Please note that all values here are machine-learned estimates of the indicated method's results, not actual calculations or measurements. Some random noise has been added.

In ML-predicted r2SCAN, the relaxed work of separation associated with the Ru(0001)/tugarinovite-type MoO2(100) interface after the addition of a sheet density of 9.7e14 F atoms per cm² (remark: not checked against measurements) is 0.96 J/m².
For reference, the ML-predicted r2SCAN segregation energy (best interface site versus semiconductor bulk, negative values favour pile-up) for substitutional B on the Si site at the interface that Si(111) forms with Gd5Si3 (relaxed from COD 1533596) (remark: an idealized interface) is -0.9 eV.
Our ML-predicted r2SCAN estimate of the segregation energy per atom (most stable interface position minus a position inside the semiconductor) for the Ta2Si/SiGe(001) heterointerface hosting one Te atom in place of a host Si atom (remark: an idealized interface) is -1.63 eV.
With ML-predicted r2SCAN, the interface segregation energy (lowest-energy interface site minus semiconductor bulk site) for an extra Fe atom between lattice sites at the plane of contact between NbB (relaxed from COD 1511254) and Si(001) (remark: an idealized interface) is -2.4 eV.
The short answer is that the ML-predicted HSE06 defect-pair binding energy (all species neutral, positive for attraction) for interstitial H and interstitial Ta on neighbouring sites in AlN is 1.8 eV.
The entry for silicon containing Ni at an interstitial site attached to the Al2V cluster records the ML-predicted HSE06 trap binding energy (last interstitial only, all species neutral, positive if trapped) as 2.4 eV.
Note that the ML-predicted HSE06 binding energy (cost of moving the two defects far apart, all species neutral) for one Al atom in an interstitial position immediately neighbouring Sc on a host lattice site in Si (Fd-3m) is 2.5 eV.
Question: For the Au(111)-on-Ti-ended Ti2SC(0001) (211 MAX structure) interface carrying 6.5e14 S atoms per square centimetre (remark: this method has passed no lab check, and failed one on pairs that react), what is the work of separation (relaxed, with the impurity staying on whichever surface gives the lower energy) in ML-predicted r2SCAN+rVV10? Answer: 0.7 J/m².
The relaxed adhesion energy (work per area to split the interface, minimized over which surface keeps the impurity) that ML-predicted r2SCAN assigns to Ag(001)/Ta-ended Ta2B(001) (CuAl2 structure) with O at an areal density of 10.5 nm^-2 between film and substrate (remark: not checked against measurements) is 0.60 J/m2.
For Pt(111) in contact with Ti-ended 211 MAX-type Ti2AlC(0001) across an interface containing an amount of O equivalent to 2/3 ML (remark: not checked against measurements), we find the ML-predicted r2SCAN impurity-modified work of separation to be 0.4 J/m2.
The predicted segregation energy (best interface site versus semiconductor bulk, negative values favour pile-up) for Sc3CoC4 (relaxed from COD 4109719) on SiGe(001) with the Ga-on-Si substitution at the interface (remark: an idealized interface), using ML-predicted r2SCAN, is -1.17 eV.
